## amorphous GaO1.036N0.309
ML-DFT-r2SCAN results
remark: a learned potential made the glass
ΔE_form: -1.86 eV per atom

## Ta4Sr5Se15 [P-3c1], Sr vacancy (V_{Sr}) diffusion, ion charge: 2, path: the easiest
ML-HSE06 on a learned potential's paths results
diffusion energy barrier: 0.78 eV

## amorphous Al73Zn14B7Ba6 oxide
ML-r²SCAN+rVV10 results
remark: a learned potential made the glass
elastic modulus: 118 GPa

## film of cubic rubidium hexachloroplatinate (100) on trigonal CaIr2P2(0001)
ML-r²SCAN+rVV10 with HSE06 band edges results
VBO (Rb2PtCl6 − CaIr2P2): -2.30 eV

## stack with a mixed oxide of lanthanum (50%) and tungsten (50%) between amorphous SiO2 and amorphous HfO2 at a coverage of 10.9×10¹⁴ cations/cm²
ML-DFT-r2SCAN results
remark: a learned potential made the glass; this method failed a lab check; the HfO2 is largely crystalline
Vth change: -0.418 V

## ZrNi2Si2/H-terminated diamond(111) Schottky junction
ML-DFT-r2SCAN results
specific interfacial energy: 0.94 J/m2

## IrNiSb [Pmc21], (130) surface
ML-DFT-r2SCAN results
energy of hydrogen adsorption with the regularized-restored SCAN (r²SCAN) functional: -0.88 eV

## La0.9Hf0.1O0.94N0.4/gallium nitride gate stack
ML-r²SCAN with hybrid band edges results
remark: a learned potential made the glass; this method failed a lab check
conduction band offset (CBO, La0.9Hf0.1O0.94N0.4 minus GaN): 0.73 eV

## Dy2OSF2 [P6_3/m]
ML-DFT-r2SCAN results
conduction-band effective mass: 1.56 m0

## Ge2MgRu2 [Immm], (100) surface
ML-DFT-r2SCAN results
WF: 4.25 eV

## amorphous 72.6SiO2·9.6B2O3·9.6P2O5·8.3Y2O3
ML-r²SCAN+rVV10 results
remark: a learned potential made the glass
elastic modulus: 59 GPa

## Rh2ScLu [Fm-3m]
ML-DFT-r2SCAN results
elastic shear modulus: 53 GPa

## amorphous Ga10Si40Te19Se31
ML-r²SCAN+rVV10 results
remark: a learned potential made the glass
elastic modulus: 32.2 GPa

## Sc6P5S [C2/m], (10-1) face
ML-DFT-r2SCAN results
WF: 3.82 eV

## HfPt5Zn2 [I4/mmm]
ML-DFT-r2SCAN results
bulk modulus B: 220 GPa

## a-SiO2/(Lu,Nd)Ox/a-HfO2 (Lu:Nd = 50:50 in the interlayer)
ML-DFT-r2SCAN results
remark: a learned potential made the glass; this method failed a lab check; the HfO2 is largely crystalline
Vth change: -0.416 V